(10-1)-oriented In2Ag15Cu2Nb surface [#12] / ML-r²SCAN / work function: 4.30 eV
(011)-oriented In4BiSr surface [#51] / ML-r²SCAN / work function: 3.65 eV
(211)-oriented AlPd3 surface [#221] / ML-DFT-LDA / work function: 4.97 eV
(331)-oriented GaV8LaCaGe surface [#215] / ML-r²SCAN / work function: 3.26 eV